Estimated by a model fitted to DFT

surrogate r2SCAN+rVV10 gives Na<sub>2</sub>Te(111) (Fm-3m) with a Cu<sub>3</sub>Al(100) (Pmmn) overlayer (remark: this method failed a lab check: work of separation) a work of separation per unit area of 0.5 J/m2. surrogate r2SCAN+rVV10 gives ThCu<sub>2</sub>P<sub>2</sub>(0001) (P-3m1) with a SrF<sub>2</sub>(111) (Fm-3m) overlayer a work of separation per unit area of 0.8 J/m2. surrogate r2SCAN+rVV10 predicts that P63/mmc Pt2Si3(0001) on P213 PdGa(110) has a work of separation per unit area of 2.4 J/m2. surrogate r2SCAN+rVV10 gives V<sub>2</sub>GaC(0001) (P6<sub>3</sub>/mmc) with a CuAu<sub>3</sub>(100) (Pm-3m) overlayer a work of separation per unit area of 4.2 J/m2. surrogate r2SCAN+rVV10 gives Bi(0001)/SnO<sub>2</sub>(101) (rutile structure) (remark: this method failed a lab check: a work of adhesion's change between two substrates) an interface separation energy of 0.7 J/m2. surrogate r2SCAN+rVV10 gives Mo(110) (Im-3m) with a Ta<sub>2</sub>B(211) (I4/mcm) overlayer a work of separation per unit area of 5.3 J/m2. surrogate r2SCAN+rVV10 gives NaLuS<sub>2</sub>(0001) (R-3m) with a CsN<sub>3</sub>(100) (I4/mcm) overlayer a work of separation per unit area of 0.6 J/m2. surrogate r2SCAN+rVV10 gives Fm-3m Rh(110) on C2/m Zn2V2O7(021) (remark: this method failed a lab check: work of separation) a work of separation per unit area of 1.6 J/m2.